Surrogate-model predictions

* Si, Au interstitial with charge 0, diamond-cubic: estimated HSE06 migration barrier 0.34 eV
* bulk hexagonal BN, Sc replacing a B atom beside a Ca atom occupying a B site: ML-predicted HSE06 (remark: shallow levels aren't counted) 0/-1 level, VBM-referenced 2.45 eV
* zinc-blende SiGe (F-43m), H at a Ge site paired with Nb at a Ge site, an ordered alloy: surrogate HSE06 (remark: shallow levels aren't counted) transition level above valence band (0/-1) 0.75 eV
* ZnSe (F-43m), -1 state of interstitially diffusing As, zinc-blende: ML-predicted r2SCAN long-range migration barrier 0.7 eV
* rutile GeO2, interstitial B atom, q = +3: surrogate HSE06 activation energy for migration 0.98 eV
* zinc-blende GaAs, nearest-neighbour pair of a single Cl atom replacing As and Se on the As sublattice: ML-HSE06 (remark: shallow levels aren't counted) distance of the +3/+1 level below the conduction band 0.74 eV
* InGaZnO4 (P2/m), complex of substitutional Ca on the In sublattice and a W atom occupying an In site, an ordered alloy: estimated HSE06 (remark: shallow levels aren't counted) +2/+1 thermodynamic level below the CBM 0.57 eV
* cubic Sc2O3 (Ia-3), Mg substituting for Sc paired with a Mn_i interstitial: ML-estimated HSE06 (remark: shallow levels aren't counted) E(-1/-2) − E_VBM 5.41 eV
* α-Al2O3 (R-3c), first-neighbour pair formed by the N_i defect and Si at a site normally held by Al: estimated HSE06 (remark: shallow levels aren't counted) ε(+2/+1) referenced to the valence band edge 2.33 eV
* diamond, Hf_C-C_i pair: ML-HSE06 binding energy (positive if they attract) (Fermi level at mid-gap) 2.34 eV
* fluorite CaF2, Al on Ca's site next to Nb on Ca's site: surrogate HSE06 (remark: shallow levels aren't counted) +2/+1 level, VBM-referenced 6.88 eV
* Hf0.5Zr0.5O2 in hafnia's polar orthorhombic form, with Hf and Zr in alternate (001) planes, Zn on Hf's site next to interstitial Hf: ML-HSE06 charge-neutral pair binding energy 8.84 eV
* bulk 2H-MoS2, Lu at a site normally held by Mo immediately neighbouring a vacancy left by a missing Mo atom: surrogate HSE06 (remark: shallow levels aren't counted) 0/-1 level relative to the VBM 0.08 eV
* polar orthorhombic HfO2, Co_i defect adjacent to the As_Hf substitutional defect: ML-HSE06 charge-conserving binding energy for As_Hf(+1) + Co_i(+3) → As_Hf–Co_i(+4) 0.19 eV
* wurtzite AlN, Hf occupying one Al site and a single Se atom replacing N on neighbouring sites: estimated HSE06 (remark: shallow levels aren't counted) E(0/-1) − E_VBM 5.42 eV
* ceria (CeO2) (Fm-3m), Mo substituting for Ce and the K interstitial on neighbouring sites: ML-predicted HSE06 charge-conserving binding energy for Mo_Ce(+2) + K_i(+1) → Mo_Ce–K_i(+3) 0.13 eV